# Values estimated by a neural network for known or invented materials (not first-principles results)

formula, functional, remark, density [g/cm³]
non-crystalline Ta13Sr11.6Hf10.5O65, ML-r2SCAN+rVV10, a learned potential made the glass, 7.22
non-crystalline Si22.9Li12.1Y5.2O59.8, ML-r2SCAN+rVV10, a learned potential made the glass, 2.80
non-crystalline La17.7Si16.9P1.4O64, ML-r2SCAN+rVV10, a learned potential made the glass, 4.62
amorphous Hf77Au13Al10 oxide, ML-r2SCAN+rVV10, a learned potential made the glass, 9.08
non-crystalline MoZrB (atomic ratio Mo:Zr:B = 51:7:42), ML-r2SCAN meta-GGA, a learned potential made the glass, 8.14
non-crystalline TaAsTe (atomic ratio Ta:As:Te = 27:6:67), ML-r2SCAN+rVV10, a learned potential made the glass, 7.10
non-crystalline Si16.8Ge14.3Li4.6O64.3, ML-r2SCAN+rVV10, a learned potential made the glass, 2.96
non-crystalline GeAsSe (atomic ratio Ge:As:Se = 22:38:40), ML-r2SCAN+rVV10, a learned potential made the glass, 4.53